These calculated values have been blurred a little, so none is exact

Within approximate HSE06, a substitutional Ga impurity at the Al site complexed with a substitutional Zn impurity at the Al site (Ga<sub>Al</sub>–Zn<sub>Al</sub>) in AlN (aluminum nitride) is found to have a binding energy E<sub>b</sub> (neutral defects, positive = bound) of 0.17 eV.
Within approximate HSE06, Al on Zn's site next to Li on Zn's site in InGaZnO4 [P2/m] (an ordered alloy) is found to have a binding energy E<sub>b</sub> (neutral defects, positive = bound) of 2.19 eV.
Within approximate HSE06, a substitutional F impurity at the O site complexed with a substitutional S impurity at the O site (F<sub>O</sub>–S<sub>O</sub>) in monoclinic HfO<sub>2</sub> [P2<sub>1</sub>/c, monoclinic] (remark: F_O–S_O(+7) is lower with its parts further apart; F_O–S_O(+7) may not be converged; the host may rearrange around S_O(+6); S_O(+6) may not be converged; a level of F_O–S_O may be missing) is found to have a binding energy E<sub>b</sub> (F<sub>O</sub><sup>+</sup> + S<sub>O</sub><sup>6+</sup> → (F<sub>O</sub>-S<sub>O</sub>)<sup>7+</sup>, positive = bound) of -0.69 eV.
An As-on-Ga antisite defect complexed with a substitutional Zn impurity at the Ga site (As<sub>Ga</sub>–Zn<sub>Ga</sub>) in GaAs (gallium arsenide) was studied in approximate HSE06, where its binding energy E<sub>b</sub> (neutral defects, positive = bound) equals 0.96 eV.
A substitutional Sn atom complexed with a substitutional Zn atom (Sn<sub>Si</sub>–Zn<sub>Si</sub>) in Si was studied in approximate HSE06, where its binding energy E<sub>b</sub> (neutral defects, positive = bound) equals 0.65 eV.
Within approximate HSE06, a substitutional Hf impurity at the Al site complexed with a vacant Al site (Hf<sub>Al</sub>–Va<sub>Al</sub>) in sapphire (Al<sub>2</sub>O<sub>3</sub>) (remark: v_Al can rearrange into a lower defect) is found to have a binding energy E<sub>b</sub> (Hf<sub>Al</sub><sup>+</sup> + Va<sub>Al</sub><sup>-</sup> → (Hf<sub>Al</sub>-Va<sub>Al</sub>)<sup>0</sup>, positive = bound) of 1.8 eV.
Within approximate HSE06, a substitutional O impurity at the C site complexed with a substitutional Ti impurity at the Si site (O<sub>C</sub>–Ti<sub>Si</sub>) in 4H-SiC is found to have a binding energy E<sub>b</sub> (neutral defects, positive = bound) of 1.31 eV.
Within approximate HSE06, Zr on Si's site next to interstitial O in α-quartz SiO2 [P3221] is found to have a binding energy E<sub>b</sub> (neutral defects, positive = bound) of 0.11 eV.